Neural-network predictions for known or invented materials (not simulated directly)

CdZn4Te4S (Imm2, #44), Li dopant on a Zn site (Li_Zn); ML-HSE06 (remark: further charges may be stable); (0/1−) defect level above the top of the valence band 0.03 eV
Zn2Ge2AsP3 (C2, #5), Pt dopant on a Ge site (Pt_Ge); ML-r2SCAN with HSE06 band edges (remark: further charges may be stable); (0/1−) defect level above the top of the valence band 0.90 eV
Ca3Al2N4 (C2/c, #15), Ga dopant on an Al site (Ga_Al); ML-r2SCAN with HSE06 band edges (remark: further charges may be stable); (0/1−) defect level above the top of the valence band 3.67 eV
CuScO2 (P6_3/mmc, #194), interstitial H (H_i); ML-HSE06 (remark: further charges may be stable); (0/1−) defect level above the top of the valence band 2.05 eV
Ruddlesden–Popper BaLa2In2O7, N dopant on an O site (N_O); ML-r2SCAN with HSE06 band edges (remark: further charges may be stable); (0/1−) defect level above the top of the valence band 1.63 eV
RbInTe2 (I-42d), C on Te's site; ML-HSE06 (remark: further charges may be stable); (0/1−) defect level above the top of the valence band 1.07 eV
Sn4Se3S (P-1), S vacancy; ML-DD-RSH-CAM (remark: further charges may be stable); (0/1−) defect level above the top of the valence band 0.80 eV
LiTa3O8 (C2/c), W on Ta's site; ML-r2SCAN with HSE06 band edges (remark: further charges may be stable); (0/1−) defect level above the top of the valence band 4.22 eV
ordered Mg0.25Zn0.75Se (I-42m, #121), Zn-on-Se antisite (Zn_Se); ML-DD-RSH-CAM (remark: further charges may be stable); (0/1−) defect level above the top of the valence band 3.03 eV
Sr4SbAsO (I4mm, #107), C dopant on an As site (C_As); ML-HSE06 (remark: further charges may be stable); (0/1−) defect level above the top of the valence band 0.95 eV
LiBO2 (I-42d, #122), Be dopant on a B site (Be_B); ML-r2SCAN with HSE06 band edges (remark: further charges may be stable); (0/1−) defect level above the top of the valence band 2.08 eV
BaZnF4 (Cmc21), K on Ba's site; ML-r2SCAN with HSE06 band edges (remark: further charges may be stable); (0/1−) defect level above the top of the valence band 1.63 eV
YVSe4 (I4_1/a, #88), S dopant on a Se site (S_Se); ML-r2SCAN with HSE06 band edges (remark: further charges may be stable); (0/1−) defect level above the top of the valence band 1.16 eV
LaMnN3 (P-1), V on Mn's site; ML-HSE06 (remark: further charges may be stable); (0/1−) defect level above the top of the valence band 1.35 eV
MgSiP2 (Pna2_1, #33), As dopant on a Si site (As_Si); ML-HSE06 (remark: further charges may be stable); (0/1−) defect level above the top of the valence band 1.93 eV
SiGeP2Ir2 (P2_1/c, #14), P-site vacancy (V_P); ML-r2SCAN with HSE06 band edges (remark: further charges may be stable); (0/1−) defect level above the top of the valence band 0.50 eV
C19H15N3O (P-1), N vacancy; ML-HSE06 (remark: further charges may be stable); (0/1−) defect level above the top of the valence band 3.01 eV
C16H7CuN9 (P-1, #2), Si dopant on a N site (Si_N); ML-HSE06 (remark: further charges may be stable); (0/1−) defect level above the top of the valence band 2.22 eV
BiIrSe (P2_13, #198), N dopant on a Se site (N_Se); ML-HSE06 (remark: further charges may be stable); (0/1−) defect level above the top of the valence band 0.71 eV
BeGaSnH (P3m1, #156), H-site vacancy (V_H); ML-DD-RSH-CAM (remark: further charges may be stable); (0/1−) defect level above the top of the valence band 0.34 eV
ZrNbWN5 (Pnma, #62), Zr-on-N antisite (Zr_N); ML-HSE06 (remark: further charges may be stable); (0/1−) defect level above the top of the valence band 2.03 eV
Ag3TaTe4 (P-43m, #215), Te-site vacancy (V_Te); ML-HSE06 (remark: further charges may be stable); (0/1−) defect level above the top of the valence band 1.66 eV
Li3NbO4 (I-43m), N on O's site; ML-HSE06 (remark: further charges may be stable); (0/1−) defect level above the top of the valence band 1.99 eV
Cu2HgGeS4 (Pmn21), B on Ge's site; ML-r2SCAN with HSE06 band edges (remark: further charges may be stable); (0/1−) defect level above the top of the valence band 0.03 eV